Estimates, from a fitted model

Columns: ML-estimated highest phonon frequency [cm⁻¹]; ML-estimated Vickers hardness [GPa]; ML-estimated heat of formation [eV/atom]
Rb$_6$Co$_3$C$_8$O$_{22}$: 1533, 2.96, -1.8
Yb2Al3As3Pt3: 361, 5.5, -1.0
Sr$_2$Ni$_{0.6}$Fe$_{0.4}$TeO$_6$: 756, 7.2, -2.3
K$_2$PtN$_2$: 1042, 2.63, -0.20
Al$_{0.6}$Ga$_{0.4}$: 310, 2.73, -0.02
Tm$_2$Ba$_2$O$_5$: 634, 6.3, -3.5
Sm$_{0.95}$Nd$_{0.05}$AsO$_4$: 860, 5.8, -2.7
CeCoAl: 334, 6.1, -0.49
ErTi$_2$Fe$_5$Se$_3$S$_8$: 397, 2.66, -1.0
Mg$_3$MnSe$_4$: 263, 1.74, -1.3
Cu$_2$SbHO$_5$: 2299, 5.6, -1.2
potassium germanium tribromide: 227, 0.59, -1.2
NaO$_6$SScSr: 1143, 5.3, -2.8
Mg$_2$Nb$_2$O$_7$ [C2/m, monoclinic]: 937, 7.2, -3.0
Zn$_{0.05}$Cd$_{0.95}$Cr$_2$S$_4$: 393, 4.15, -0.9
K$_3$Lu$_2$I$_9$: 167, 0.61, -1.6
Ba2TmVO6: 830, 8.0, -3.3
Nb$_2$Te$_2$O$_9$: 916, 5.2, -2.1
Sc2NiS4: 383, 4.49, -1.7
K2PdI6: 200, 0.60, -0.8
calcium dioxide: 897, 4.56, -2.3
Sr$_2$ErI$_7$: 161, 0.66, -1.8
CsSeBAs: 1078, 1.76, -0.54
Zn3.68Cd0.32B6Se13: 634, 4.87, -0.47
vacancy-ordered double perovskite Cs$_2$RuBr$_6$: 238, 0.91, -1.2
ZrZnF$_6$: 644, 2.83, -3.5
Ba$_2$CeO$_4$: 519, 5.3, -3.4
SrBa$_2$OsO$_6$ [Fm$\bar{3}$m, cubic]: 769, 7.3, -2.5
Zn2SbAs3: 255, 3.90, -0.20
ClN: 1165, 0.463, 0.16
CeSe0.03O0.97: 321, 6.7, -3.2
INO: 1515, 1.04, 0.24